# Approximate values from a learned model for known or invented materials (not first-principles results)

ML-r2SCAN run on Mg5Ga3RePt9 in No. 123 finished: absorptance averaged over the solar spectrum in the opaque limit = 35.2 %
ML-HSE06 run on Li2Be5Te6 in No. 115 finished: estimated smallest valence-to-conduction band separation at the same k-point = 2.50 eV
ML-r2SCAN shifted to the HSE06 gap run on AuRhSe2 in No. 166 finished: index of refraction at 589 nm for light polarized perpendicular to the c-axis = 4.25
ML-r2SCAN run on AgCu2Ga in No. 225 finished: free-carrier plasma energy without interband screening = 9.05 eV
ML-r2SCAN+rVV10 run on Cs2HoF5 in No. 1 finished: cohesive energy (E_coh) = 5.12 eV/atom
ML-r2SCAN run on Yb3BaMg8 in No. 160 finished: reflectance (λ = 550 nm) = 69.5 %
ML-r2SCAN run on MnV2 in No. 194 finished: ε_2 at 633 nm = 34.1
ML-r2SCAN run on MnAl14Ir9Rh3 in P3 finished: absorption cross section per particle volume (C_abs/V) for a small sphere immersed in water, 700 to 1350 nm = 5.85 μm²/μm³